At the ML-r²SCAN+U+rVV10 level, Mg₇SnMo₁₆O₃₂ (I-42m) shows an estimated band gap of 2.47 eV. According to ML-r²SCAN+rVV10 with HSE06 band edges, monolayer PdSe2 on TiN(100) (remark: this method failed a lab check) has an electron barrier of 0.66 eV. At the ML model of a learned potential level, amorphous Ta46La31Sc19Si4 oxide shows a density of 6.09 g/cm³. According to ML-r²SCAN, Sr4Hf3TiO12 (P-6c2) has an electronic permittivity by r2SCAN of 4.18. According to ML-r²SCAN+rVV10, amorphous tellurium tin hafnium oxide (Sn/(Te+Sn+Hf) = 0.3, Hf/(Te+Sn+Hf) = 0.17) (remark: a learned potential made the glass) has a Young's modulus of 69 GPa. According to ML-r²SCAN, a-Si₀.₆Ta₀.₂₇La₀.₁₃Ox (remark: a learned potential made the glass) has a formation energy of -3.03 eV/atom. According to ML-r²SCAN with HSE06 band edges, an aluminum substitutional on titanium in ordered Zr₀.₅Ti₀.₅O₂ (P2/c) (remark: further charges may be stable) has a transition level above valence band (0/-1) of 0.95 eV. At the ML-r²SCAN with HSE06 band edges level, an aluminum substitutional on tin in Si₂₇Sn₃Ge₁₄ (Cc) (remark: further charges may be stable) shows a transition level above valence band (0/-1) of 0.02 eV. According to ML-r²SCAN+rVV10 with HSE06 band edges, Ag vacancy in Ag2MgSnTe4 (I-4) (in the growth that favours it most) (remark: further charges may be stable) has a formation energy with Fermi level in mid gap of 0.26 eV. At the ML-RPBE level, the (30-2) surface of CaIn2Si2O8 (P21/c) shows an adsorption energy of H by RPBE of -0.01 eV. At the ML model of a dielectric-dependent hybrid + spin-orbit coupling level, the interface of LaAlO₃ with KNbO₃ grown on K₀.₅Ag₀.₅Nb₀.₇₅Sb₀.₂₅O₃(001) (remark: this method failed a lab check) shows an electron barrier from the first layer into the second of -2.37 eV. At the ML model of a learned potential level, amorphous Rh61Ta34Mg5 oxide shows a density of 5.35 g/cm³. At the ML-r²SCAN level, a PbPd/a-Al₂O₃ gate stack (remark: a learned potential made the glass) shows a unrelaxed work of separation of 0.23 J/m². According to ML-r²SCAN, ordered Hf₀.₂Zr₀.₈C (I4/mmm) has a phonon-limited resistivity at 300 K of 17.5 μΩ cm. According to ML-r²SCAN on a learned potential's paths, migration of the tellurium vacancy in Pd₁₆Te₇ (I-43m) (path: the easiest) has a migration barrier of 1.07 eV. According to ML-r²SCAN+rVV10 with HSE06 band edges, a lanthanum-on-barium antisite in BaLaAgTe₃ (P2₁/m) (remark: further charges may be stable) has a transition level above valence band (+1/0) of 1.33 eV.